HfSr/Al2O3 gate stack, interfacial oxygen 7 nm⁻²
functional: ML-DFT-r2SCAN
remark: a learned potential made the glass; this method failed a lab check
effective work function (EWF): 3.1 eV

amorphous Si10Ge10S62Se18
functional: ML-r²SCAN with HSE06's shift
remark: a learned potential made the glass; this method failed a lab check
estimated Tauc gap: 2.2 eV

Mg2Sn2Al3 (space group No. 12)
functional: ML-DFT-r2SCAN
plasma energy: 6.4 eV

film of Rb3AuO(110) on BP(110)
functional: ML-r²SCAN+rVV10 with HSE06 band edges
valence band offset (Rb3AuO relative to BP): 0.7 eV

CuAu(101) on TaN(110) (rock salt structure)
functional: ML-r²SCAN+rVV10
remark: this method failed a lab check
work of separation W_sep: 3.1 J/m^2

K3GdI6 (space group P21/c), (100) surface, from the bulk band edges
functional: ML-r²SCAN+rVV10
ionisation energy: 6.3 eV

ZrTa2Se6 (space group No. 12), Se vacancy migration, path: the easiest
functional: ML-r²SCAN+rVV10 on a learned potential's paths
migration barrier: 1.4 eV

junction between GaAs and InAsP (P content 18.75%), coherently strained to (110)-oriented GaAs
functional: ML-HSE06 + spin-orbit coupling
remark: this method failed a lab check
conduction band offset (InAs0.8125P0.1875 relative to GaAs): -0.4 eV